Estimated by a model fitted to DFT

| crystal | symmetry | system | method | result |
|---|---|---|---|---|
| cubic Sc2O3 | Ia-3 | Ca on Sc's site next to Si on Sc's site | ML-predicted HSE06 | pairing energy for E_F at the CBM (positive means attraction) 0.01 eV |
| diamond (C) | - | (Mg_C + Co_i) complex | estimated HSE06 | pairing energy for Mg_C (q = -2) + Co_i (q = +1) ⇌ (Mg_C–Co_i) (q = -1) (positive means attraction) 3.72 eV |
| 4H-SiC | - | (P_Si + S_Si) complex | estimated HSE06 | pairing energy for E_F at the VBM (positive means attraction) -1 eV |
| Ge | - | (Sn_Ge + Na_i) complex | estimated HSE06 | pairing energy for Sn_Ge (q = 0) + Na_i (q = +1) ⇌ (Sn_Ge–Na_i) (q = +1) (positive means attraction) 0.04 eV |
| Ga1 N1 | - | (Na_i + O_i) complex | ML-estimated HSE06 | pairing energy for Na_i (q = +1) + O_i (q = 0) ⇌ (Na_i–O_i) (q = +1) (positive means attraction) 0.51 eV |
| monoclinic HfO2 | P2_1/c | (Li_Hf + Sr_Hf) complex | ML-predicted HSE06 | pairing energy for Li_Hf (q = -3) + Sr_Hf (q = -2) ⇌ (Li_Hf–Sr_Hf) (q = -5) (positive means attraction) -0.89 eV |
| Al1 N1 | - | (Nb_Al + Zr_Al) complex | ML-HSE06 | pairing energy for Nb_Al (q = -1) + Zr_Al (q = -1) ⇌ (Nb_Al–Zr_Al) (q = -2) (positive means attraction) 1.31 eV |
| sinoite (Si2N2O) | - | (P_O + Sb_Si) complex | surrogate HSE06 | pairing energy for neutral defects (positive means attraction) 3.85 eV |